A fitted model's guesses for known or invented materials

- Ba6Mg5In (P4/mmm): ML-r²SCAN incompressibility 17.9 GPa
- orthorhombic PtCoIn₄Sc₂ (Immm): ML-r²SCAN incompressibility 94 GPa
- orthorhombic AlCo₄ (Immm): ML-r²SCAN+rVV10 incompressibility 192 GPa
- monoclinic VTa₂TiC₄ (P2/m): ML-r²SCAN incompressibility 305 GPa
- Au5B6O12 (Amm2): ML-r²SCAN incompressibility 99 GPa
- CdIn3AsTe4 (P1): ML-r²SCAN+rVV10 incompressibility 31.9 GPa
- tetragonal CoMnLu₂C₂ (P4̄m2): ML-r²SCAN incompressibility 134 GPa
- rhombohedral Ga₄CdAs₄Se (R3m): ML-r²SCAN incompressibility 67 GPa